Estimates for ideal, clean interfaces

[ML-estimated r²SCAN+rVV10] PrHg(111) (Pm-3m)/PtAl(110) (P213): work of separation (WoS) = 2.91 J m⁻²
[ML-estimated r²SCAN+rVV10] CaZrO3(010) (Pnma)/SiSe2(110) (Ibam): work of separation (WoS) = 0.41 J m⁻²
[ML-estimated r²SCAN+rVV10] MgTe2(100) (Pa-3)/BaBr2(100) (Pnma): work of separation (WoS) = 0.53 J m⁻²
[ML-estimated r²SCAN+rVV10] ScS(100) (Fm-3m)/Mo2B(001) (I4/mcm): work of separation (WoS) = 2.31 J m⁻²
[ML-estimated r²SCAN+rVV10] TaNi3(010) (Pmmn)/Co2B(110) (I4/mcm): work of separation (WoS) = 4.97 J m⁻²
[ML-estimated r²SCAN+rVV10] Fd-3m ZnAl2S4(110) on Pnma ScAlO3(100): work of separation (WoS) = 1.04 J m⁻²
[ML-estimated r²SCAN+rVV10] R-3m Sr2NI(0001) on P63/mmc MoSe2(0001): work of separation (WoS) = 0.19 J m⁻²
[ML-estimated r²SCAN+rVV10] Fm-3m HfB12(110) on P-31m SrSb2O6(10-11) (remark: this method failed a lab check: work of separation): work of separation (WoS) = 2.88 J m⁻²
[ML-estimated r²SCAN+rVV10] Sc(0001) on a Mn5Si3-type Ti5Si3(10−10) substrate (remark: this method has passed no lab check, and failed one on pairs that react): interfacial cleavage energy = 3.26 J m⁻²
[ML-estimated r²SCAN+rVV10] Ti3Al(20-21) (P63/mmc)/LaB6(111) (Pm-3m): work of separation (WoS) = 3.32 J m⁻²
[ML-estimated r²SCAN+rVV10] YSe(100) (Fm-3m)/BaTiO3(100) (P4mm) (remark: this method failed a lab check: work of separation): work of separation (WoS) = 2.64 J m⁻²
[ML-estimated r²SCAN+rVV10] MgF2(110) (P42/mnm)/AlN(11-20) (P63mc): work of separation (WoS) = 1.11 J m⁻²
[ML-estimated r²SCAN+rVV10] PtSe2(0001) (P-3m1)/TiTe2(0001) (P-3m1): work of separation (WoS) = 0.41 J m⁻²
[ML-estimated r²SCAN+rVV10] CoAl(111) (Pm-3m)/PtSb(10-10) (P63/mmc): work of separation (WoS) = 2.71 J m⁻²
[ML-estimated r²SCAN+rVV10] In(101) (I4/mmm)/Hf2S(0001) (P63/mmc): work of separation (WoS) = 3.03 J m⁻²
[ML-estimated r²SCAN+rVV10] MoB(001) (I41/amd)/MoP(0001) (P-6m2): work of separation (WoS) = 5.66 J m⁻²
[ML-estimated r²SCAN+rVV10] YPt2(111) (Fd-3m)/NbPd3(112) (I4/mmm): work of separation (WoS) = 3.81 J m⁻²
[ML-estimated r²SCAN+rVV10] Ta2N(10-10) (P-31m)/Pd2B(010) (Pnnm): work of separation (WoS) = 3.19 J m⁻²
[ML-estimated r²SCAN+rVV10] Cmcm SnSe(010) on R-3m RbHoSe2(10-11): work of separation (WoS) = 0.34 J m⁻²
[ML-estimated r²SCAN+rVV10] HoTl(110) (Pm-3m)/ScAuSn(110) (F-43m) (remark: this method failed a lab check: work of separation): work of separation (WoS) = 2.21 J m⁻²
[ML-estimated r²SCAN+rVV10] NbB(010) (Cmcm)/KInTe2(110) (I4/mcm) (remark: this method failed a lab check: work of separation): work of separation (WoS) = 2.15 J m⁻²
[ML-estimated r²SCAN+rVV10] Dy(0001) (P63/mmc)/LiGa(110) (Fd-3m): work of separation (WoS) = 2.02 J m⁻²
[ML-estimated r²SCAN+rVV10] NbB2(11-20) (P6/mmm)/Y5Si3(0001) (P63/mcm): work of separation (WoS) = 2.77 J m⁻²
[ML-estimated r²SCAN+rVV10] Ccce AuSn4(001) on Pnma BaH2(001) (remark: this method failed a lab check: work of separation): work of separation (WoS) = 0.81 J m⁻²
[ML-estimated r²SCAN+rVV10] MoB2(10-14) (R-3m)/PtCoO2(0001) (R-3m): work of separation (WoS) = 5.18 J m⁻²
[ML-estimated r²SCAN+rVV10] YPt2(111) (Fd-3m)/LaGaO3(110) (Pnma) (remark: this method failed a lab check: work of separation): work of separation (WoS) = 2.09 J m⁻²
[ML-estimated r²SCAN+rVV10] P63/mmc VP(10-10) on P-6m2 TaN(10-10): work of separation (WoS) = 1.26 J m⁻²
[ML-estimated r²SCAN+rVV10] P6/mmm TaB2(0001) on Pnma NiSi(001): work of separation (WoS) = 4.37 J m⁻²
[ML-estimated r²SCAN+rVV10] YPt2(110) (Fd-3m)/Cr3C(011) (Pnma): work of separation (WoS) = 4.11 J m⁻²
[ML-estimated r²SCAN+rVV10] Ag2F(01-11) (P-3m1)/TiSe2(0001) (P-3m1): work of separation (WoS) = 0.75 J m⁻²
[ML-estimated r²SCAN+rVV10] CoPt(100) (P4/mmm)/TiTe2(0001) (P-3m1): work of separation (WoS) = 1.46 J m⁻²
[ML-estimated r²SCAN+rVV10] SiO2(01-11) (P3221)/SnO2(101) (P42/mnm): work of separation (WoS) = 1.71 J m⁻²